According to ML-r2SCAN+rVV10, glassy silicon-antimony-tellurium-selenium (24 at.% Si, 17 at.% Sb, 36 at.% Te and 23 at.% Se) (remark: a learned potential made the glass) has a formation energy of -0.1 eV atom⁻¹.
At the ML-r²SCAN level, glassy Al-P-O (cation ratio Al:P = 59:41) (remark: a learned potential made the glass) shows a static dielectric constant of 5.6.
According to ML-DD-RSH-CAM, the V_O defect in trigonal Sn2CaRa3O6 (P-3m1) (remark: further charges may be stable) has a (+/0) CTL above the VBM of 2.0 eV.
At the ML-r2SCAN on a learned potential's paths level, migration of the C interstitial in rhombohedral Y8CAs3Te4 (R-3m) (path: the easiest) shows an activation energy for migration of 1.2 eV.